Estimated by a model fitted to DFT

formula	symmetry	case	theory	remark	result
rock-salt MgO	-	Cl substituting for O as a nearest neighbour of the Mn_i defect	surrogate HSE06	shallow levels aren't counted	+2/+1 level relative to the VBM 4.13 eV
SiGe, ordered as zinc blende (the real alloy is random)	-	Be_Si-Mn_i pair	estimated HSE06	shallow levels aren't counted	0/-1 thermodynamic level (from VBM) 0.87 eV
rutile GeO2	-	V_O defect and interstitial Mn side by side	surrogate HSE06	-	binding energy (positive if they attract) (v_O(+1) + Mn_i(+1) → v_O–Mn_i(+2)) 1.55 eV
hexagonal La2O3	P-3m1	Ti-on-La substitution and Al on the La sublattice side by side	ML-HSE06	-	binding energy (positive if they attract) (Al_La(+1) + Ti_La(+1) → Al_La–Ti_La(+2)) 0.15 eV